Formula; Space group; System; Theory; Remark; Result
double-layer TaNi2Se3; -; -; ML-r2SCAN+rVV10; this method failed a lab check; work of separation 0.34 J/m²
Ca3Ni3W2O12; Cm; -; ML-r2SCAN+U, with HSE06's ε∞; -; static permittivity 18
(20-1) PbBi4S7 surface; Cm; -; ML-r2SCAN+rVV10; -; ionization potential 5.5 eV
Sc2Pd5Pt; Pbam; -; ML-r2SCAN; -; plasma frequency 4.2 eV
amorphous Si51Ta35Ti14 oxide; -; -; ML-r2SCAN; a learned potential made the glass; formation energy -2.9 eV/atom
HfMg4N4; P-3m1; -; ML-r2SCAN; without LO-TO splitting; top optical phonon 714 cm⁻¹
I-42d AgAlS2(110)/P-42m AgIn5Se8(001) heterointerface; -; -; ML-r2SCAN+rVV10 with HSE06 band edges; -; valence offset (film less substrate) -0.7 eV
double-layer NdOI; -; -; ML-r2SCAN+rVV10; this method failed a lab check; work of separation 0.25 J/m²
RuIr2O7; Cc; -; ML-r2SCAN+rVV10; -; predicted band gap 0.0 eV
amorphous SiO2/HfO2 with an oxide layer of 75% Li and 25% W; -; -; ML-r2SCAN; "a learned potential made the glass; this method failed a lab check; the HfO2 is largely crystalline"; threshold shift -0.80 V
PdIn2SiSe6; P2/c; -; ML-HSE06; -; electronic permittivity 7.6
Al0.0625Ga0.9375As0.375P0.625–Al0.3125Ga0.6875As0.6875P0.3125 heterointerface, strained to GaAs (001); -; -; ML-HSE06 with spin–orbit coupling; this method failed a lab check; hole barrier from the first layer into the second 0.1 eV
IrSn2 in contact with diamond(110); -; -; ML-r2SCAN with HSE06 band edges; this method failed a lab check; electron barrier 4.2 eV
(111) ScCuO3 surface; Pnma; -; ML-RPBE; -; adsorption energy of C by RPBE 2.5 eV
Sr6ScAl(BO3)6; R-3; lanthanum-for-strontium substitution (LaSr), in the growth that favours it most; ML-r2SCAN with HSE06 band edges; further charges may be stable; formation energy with Fermi level in mid gap -0.4 eV
Ge4Se9; Pca21; arsenic-for-selenium substitution (AsSe); ML-DD-RSH-CAM; further charges may be stable; transition level above valence band (+1/0) 1.1 eV